These calculated values have been blurred a little, so none is exact

| Crystal | Space group | System | Method | Remark | Result |
|---|---|---|---|---|---|
| orthorhombic Si₂N₂O | - | interstitial argon (Arᵢ) diffusion, neutral charge state | approximate r2SCAN | - | migration barrier height along [0 0 1] 0.47 eV |
| ZnSe | F-43m | Ni migration by the interstitial mechanism, zinc-blende, charge +1, unpaired electrons: 1 | approximate r2SCAN | The search reached its limit of time before it had tried every likely hop, so a lower path is likelier than usual | 3D migration barrier 0.76 eV |
| tetragonal ZrO₂ | - | interstitial boron (Bᵢ) diffusion, 3+ charge state | approximate r2SCAN | With this defect the whole of the smaller supercell can distort from the tetragonal structure, and fall in r2SCAN by 0.2 eV | migration energy for two-dimensional diffusion in the (0 0 1) plane 1.12 eV |
| diamond-cubic Si | - | interstitial manganese (Mnᵢ) diffusion, 1+ charge state, unpaired electrons: 4 | approximate r2SCAN | - | 3D migration barrier 0.37 eV |